- hexagonal BN(0001)/tetragonal CuBSe2(101) junction: ML-r2SCAN+rVV10 (remark: this method failed a lab check) work of separation 0.31 J/m2
- P42/mnm MgF2(110) on P63/m Si3N4(10-10): ML-r2SCAN+rVV10 (remark: this method failed a lab check) work of separation 1.35 J/m2
- hexagonal GaN(10-10)/CsCl-type TlCl(100) junction: ML-r2SCAN+rVV10 (remark: this method failed a lab check) work of separation 0.58 J/m2
- hexagonal Pd2Si(10-10)/tetragonal Bi2O2Se(112) junction: ML-r2SCAN+rVV10 (remark: this method failed a lab check) work of separation 1.46 J/m2
- hexagonal SrAs(10-10)/tetragonal Ba3SiO5(112) junction: ML-r2SCAN+rVV10 (remark: this method failed a lab check) work of separation 1.12 J/m2
- hexagonal WN(0001)/monoclinic TaON(100) junction: ML-r2SCAN+rVV10 (remark: this method failed a lab check) work of separation 3.49 J/m2
- tetragonal SmSF(001)/tetragonal CuInS2(101) junction: ML-r2SCAN+rVV10 (remark: this method failed a lab check) work of separation 0.54 J/m2
- P4/mmm TaRu(101) on R-3c AlF3(11-20): ML-r2SCAN+rVV10 (remark: this method failed a lab check) work of separation 1.17 J/m2
- CaCu5-type YCo5(0001)/cubic SrS(100) junction: ML-r2SCAN+rVV10 (remark: this method failed a lab check) work of separation 1.26 J/m2
- hexagonal SrAg5(0001)/L12 ThRh3(111) junction: ML-r2SCAN+rVV10 (remark: this method failed a lab check) work of separation 2.63 J/m2
- tetragonal LiOH(001)/cubic CoSi2(111) junction: ML-r2SCAN+rVV10 (remark: this method failed a lab check) work of separation 0.27 J/m2
- pyrite-type RuTe2(100)/cubic AlAs(110) junction: ML-r2SCAN+rVV10 (remark: this method failed a lab check) work of separation 0.95 J/m2
- fcc Cu(100)/cubic MgPd(110) junction: ML-r2SCAN+rVV10 (remark: this method failed a lab check) work of separation 2.77 J/m2
- cubic ScNiSb(110)/wurtz-stannite Cu2CdSiSe4(010) junction: ML-r2SCAN+rVV10 (remark: this method failed a lab check) work of separation 1.17 J/m2
- tetragonal FePt(001)/tetragonal Ba2HfS4(001) junction, lattice match 2: ML-r2SCAN+rVV10 (remark: this method failed a lab check) work of separation 1.34 J/m2
- monoclinic Ir4Si5(10-1)/tetragonal MoSi2(101) junction: ML-r2SCAN+rVV10 (remark: this method failed a lab check) work of separation 3.08 J/m2
- rutile IrO2(100)/pyrite-type PdSb2(100) junction: ML-r2SCAN+rVV10 (remark: this method failed a lab check) work of separation 1.84 J/m2
- P2/c GdTaO4(001) on F-43m InAs(111)A: ML-r2SCAN+rVV10 (remark: this method failed a lab check) work of separation 0.70 J/m2
- Fd-3m TiW(100) [bcc (100)] on R-3m NaTlO2(10-11): ML-r2SCAN+rVV10 (remark: this method failed a lab check) work of separation 4.57 J/m2
- rhombohedral Bi(01-12)/rhombohedral RbYS2(10-11) junction: ML-r2SCAN+rVV10 (remark: this method failed a lab check) work of separation 0.29 J/m2
- Im-3m Li(110) on Pm-3m ScPt3(100): ML-r2SCAN+rVV10 (remark: this method failed a lab check) work of separation 3.29 J/m2
- tetragonal MoO2(100)/tetragonal K2UO4(001) junction: ML-r2SCAN+rVV10 (remark: this method failed a lab check) work of separation 0.35 J/m2
- Fm-3m CaTe(100) on R-3m CuInO2(11-20): ML-r2SCAN+rVV10 (remark: this method failed a lab check) work of separation 0.94 J/m2
- I41/amd YSi2(103) on R-3m LaCuO2(01-12): ML-r2SCAN+rVV10 (remark: this method failed a lab check) work of separation 1.03 J/m2